Approximate values: calculated results with some random noise added.

For the (+/-) thermodynamic transition level above the valence band edge for Mg on Hf's site next to Ta on Hf's site in HfO2 (Pca21) (remark: the host may rearrange around Mg_Hf–Ta_Hf(+1)), the approximate DFT-HSE06 value is 1.1 eV.
The change in electron Schottky barrier height that approximate HSE06 with spin–orbit coupling assigns to Al for Si in plane 4 (site 1, with 4 Si as neighbours) at a contact of amorphous Co0.50Si0.50 on Si, sample 1 is about 0.5 eV.
This section concerns Ru in Au at 750 K, whose grain-boundary segregation free energy ΔG<sub>seg</sub> in approximate DFT-r2SCAN is -0.18 eV.
Evaluating the conduction band offset ΔE<sub>c</sub> (positive if lower in the substrate) for the orthorhombic BiVO<sub>4</sub> (010)/Ca<sub>3</sub>VN<sub>3</sub> (100) heterointerface with approximate r²SCAN+rVV10 with HSE06 band edges gives about -1.39 eV.
